At the ML-DFT-HSE06 level, Cd6Zn3Se3I8F2 [P42/m, No. 84] shows a predicted band gap of 2.64 eV.
According to ML-G0W0 with spin-orbit coupling, ScKSi2O6 [Cc, No. 9] has a predicted band gap of 8.37 eV.